Approximate values from a learned model for known or invented materials

| Crystal | Functional | Remark | Work per unit area to separate the interface without relaxation [J m-2] |
|---|---|---|---|
| a-HfO2 covered by crystalline Mo3VC4 | ML-r²SCAN | a learned potential made the glass | 1.27 |